Machine-learning estimates, not calculations

Calculations on NiB (010) on a MoSe2 (0001) substrate with ML-predicted r²SCAN+rVV10 (remark: this method failed a lab check: work of separation) yield an ideal work of separation (W_sep) of 0.79 J m⁻². With ML-predicted r²SCAN+rVV10, we obtain for RbCl (100) on a Ca3SnO (110) substrate an ideal work of separation (W_sep) of 0.45 J m⁻². With ML-predicted r²SCAN+rVV10, we obtain for I4/mcm Hf2Ge(211) on R-3m CsICl2(01-12) (remark: this method failed a lab check: work of separation) an ideal work of separation (W_sep) of 2.13 J m⁻². Calculations on CuSe2 (101) on a MnO2 (100) substrate with ML-predicted r²SCAN+rVV10 (remark: this method failed a lab check: work of separation) yield an ideal work of separation (W_sep) of 0.67 J m⁻². Calculations on YGe (010) on a Pd (110) substrate with ML-predicted r²SCAN+rVV10 yield an ideal work of separation (W_sep) of 4.3 J m⁻². With ML-predicted r²SCAN+rVV10, we obtain for LaCuO3 (01-12) on a KPrS2 (10-14) substrate (remark: this method failed a lab check: work of separation) an ideal work of separation (W_sep) of 1.69 J m⁻². Calculations on fcc Co (111) on a Be (0001) substrate with ML-predicted r²SCAN+rVV10 yield an ideal work of separation (W_sep) of 4.54 J m⁻². Calculations on C2/c Cu6Sn5(100) on Pm-3m LaMg(100) with ML-predicted r²SCAN+rVV10 yield an ideal work of separation (W_sep) of 2.28 J m⁻². Calculations on Ti (0001) on a TiO2 (101) [I41/amd] substrate with ML-predicted r²SCAN+rVV10 (remark: this method failed a lab check: work of separation) yield an ideal work of separation (W_sep) of 3.31 J m⁻². With ML-predicted r²SCAN+rVV10, we obtain for LuMg (100) on a hexagonal CdSe (10-10) substrate (remark: this method failed a lab check: work of separation) an ideal work of separation (W_sep) of 2.25 J m⁻². With ML-predicted r²SCAN+rVV10, we obtain for Pd16S7 (110) on a Li3As (0001) substrate (remark: this method failed a lab check: work of separation) an ideal work of separation (W_sep) of 1.77 J m⁻². Calculations on YIr2 (100) on a CoGe (001) substrate with ML-predicted r²SCAN+rVV10 yield an ideal work of separation (W_sep) of 3.58 J m⁻². With ML-predicted r²SCAN+rVV10, we obtain for Mg3Sb2 (01-11) on a TiO2 (101) [P42/mnm] substrate an ideal work of separation (W_sep) of 0.46 J m⁻². Calculations on InOF (100) on a CaCO3 (0001) substrate with ML-predicted r²SCAN+rVV10 yield an ideal work of separation (W_sep) of 1.29 J m⁻². With ML-predicted r²SCAN+rVV10, we obtain for Hf3Ge2 (100) on a Mo (110) substrate an ideal work of separation (W_sep) of 3.99 J m⁻². Calculations on Xe (100) on a MnO (100) substrate with ML-predicted r²SCAN+rVV10 yield an ideal work of separation (W_sep) of 0.32 J m⁻². Calculations on Ni2B (211) on a HfSi2 (010) substrate with ML-predicted r²SCAN+rVV10 yield an ideal work of separation (W_sep) of 4.14 J m⁻². With ML-predicted r²SCAN+rVV10, we obtain for I4/mcm Ba3TiS5(001) on I4/mcm SrS2(112) an ideal work of separation (W_sep) of 0.78 J m⁻². Calculations on MgPdF6 (0001) on a TiS3 (001) substrate with ML-predicted r²SCAN+rVV10 yield an ideal work of separation (W_sep) of 0.42 J m⁻². Calculations on YbPd (111) on a CoPt (001) substrate with ML-predicted r²SCAN+rVV10 yield an ideal work of separation (W_sep) of 3.17 J m⁻². With ML-predicted r²SCAN+rVV10, we obtain for Fm-3m ThSe(100) on P-6m2 TaN(10-10) an ideal work of separation (W_sep) of 2.34 J m⁻². With ML-predicted r²SCAN+rVV10, we obtain for Zr3AlN (010) on a TmOI (001) substrate (remark: this method failed a lab check: work of separation) an ideal work of separation (W_sep) of 1.07 J m⁻². With ML-predicted r²SCAN+rVV10, we obtain for Pm-3m ScAl3(110) on P-4m2 AlInAs2(001) [zincblende (100)] (remark: this method failed a lab check: work of separation) an ideal work of separation (W_sep) of 1.66 J m⁻². With ML-predicted r²SCAN+rVV10, we obtain for Fe2B (101) on a CaZn2As2 (10-11) substrate (remark: this method failed a lab check: work of separation) an ideal work of separation (W_sep) of 1.64 J m⁻².